formula; functional; remark; result
amorphous Ta0.9Ga0.1O2.06N0.23–GaN interface; ML-r²SCAN with hybrid band edges; "a learned potential made the glass; this method failed a lab check"; conduction-band offset ΔEc (Ta0.9Ga0.1O2.06N0.23 relative to GaN) 1.09 eV
amorphous Al2Ba2O5–single-layer WS2 interface; ML-r²SCAN with hybrid band edges; "a learned potential made the glass; this method failed a lab check"; conduction-band offset ΔEc (Al2Ba2O5 relative to WS2) 3.17 eV